Properties predicted by machine learning.

Formula & Symmetry & Functional & Cohesive energy Ec including the spin-orbit interaction [eV per atom] \\
\hline
cubic ScPdAgGa & F-43m, No. 216 & ML-r²SCAN & 4.1 \\
orthorhombic In13Sb3 & Amm2, No. 38 & ML-r²SCAN & 2.3 \\
TlSbO3 & R-3 & ML-r²SCAN+rVV10 & 4.0 \\
trigonal ScHfCu2Al2 & P3m1, No. 156 & ML-r²SCAN & 4.6 \\
cubic LaScIn5Pd2 & Fm-3m, No. 225 & ML-r²SCAN & 3.7 \\
La3CuGa3Sn2 & P-62m & ML-r²SCAN & 4.0 \\
Y4SnAs2Te & P2/m & ML-r²SCAN+rVV10 & 5.1 \\
Ti13Mn2Cu9SnIr6 & Fm-3m & ML-r²SCAN & 5.1 \\
monoclinic Ba4Pt2Ga3 & C2/m, No. 12 & ML-r²SCAN & 3.6 \\
U2Pt9Bi & R-3m & ML-r²SCAN & 5.4 \\
monoclinic Rb3CdSnBr3Cl4 & P2_1/c, No. 14 & ML-r²SCAN+rVV10 & 3.0 \\
rhombohedral ScHf2Zn9 & R-3m, No. 166 & ML-r²SCAN & 2.7 \\